CoCr/a-Al2O3, interfacial oxygen 4.5 nm⁻²
functional: ML-r²SCAN
remark: a learned potential made the glass
rigid work of separation: 1.94 J/m^2

crystalline Ir3Ru/a-HfO2, interfacial oxygen 2 nm⁻²
functional: ML-r²SCAN
remark: a learned potential made the glass
rigid work of separation: 1.67 J/m^2

crystalline AgNbN2/a-Al2O3, interfacial oxygen 7 nm⁻²
functional: ML-r²SCAN
remark: a learned potential made the glass
rigid work of separation: 2.58 J/m^2

Pb3Ru/a-HfSiO4, interfacial oxygen 2 nm⁻²
functional: ML-r²SCAN
remark: a learned potential made the glass
rigid work of separation: 0.71 J/m^2